amorphous Sr74Nb26
functional: ML-r²SCAN
remark: a learned potential made the glass
density ρ: 3.5 g/cm³

amorphous Te41S32As27
functional: ML-r²SCAN+rVV10
remark: a learned potential made the glass
density ρ: 4.5 g/cm³

amorphous Te73Ge14As7Se6
functional: ML-r²SCAN+rVV10
remark: a learned potential made the glass
density ρ: 5.4 g/cm³

amorphous S50Se34Sb16
functional: ML-r²SCAN+rVV10
remark: a learned potential made the glass
density ρ: 3.6 g/cm³

amorphous Hf57Si43 oxynitride with 93% N
functional: ML-r²SCAN+rVV10
remark: a learned potential made the glass
density ρ: 7.5 g/cm³

amorphous SiO2–Al2O3–K2O (73.4 mol% SiO2, 22.8 mol% Al2O3, 3.8 mol% K2O)
functional: ML-r²SCAN+rVV10
remark: a learned potential made the glass
density ρ: 2.4 g/cm³

amorphous Al79P10Si11 oxynitride with 7% N
functional: ML-r²SCAN+rVV10
remark: a learned potential made the glass
density ρ: 3.0 g/cm³

amorphous As57Te18Ge17Sb8
functional: ML-r²SCAN+rVV10
remark: a learned potential made the glass
density ρ: 5.2 g/cm³

amorphous PbO-Lu2O3-La2O3 (molar ratio 91.3:5.4:3.3)
functional: ML-r²SCAN+rVV10
remark: a learned potential made the glass
density ρ: 8.1 g/cm³

amorphous HfO2–SiO2–Al2O3 (55.3 mol% HfO2, 38.3 mol% SiO2, 6.4 mol% Al2O3)
functional: ML-r²SCAN+rVV10
remark: a learned potential made the glass
density ρ: 6.1 g/cm³

amorphous Ta2O5–La2O3–Nb2O5 (47 mol% Ta2O5, 31 mol% La2O3, 22 mol% Nb2O5)
functional: ML-r²SCAN+rVV10
remark: a learned potential made the glass
density ρ: 6.7 g/cm³

amorphous Sr56Hf44 oxide
functional: ML-r²SCAN+rVV10
remark: a learned potential made the glass
density ρ: 6.4 g/cm³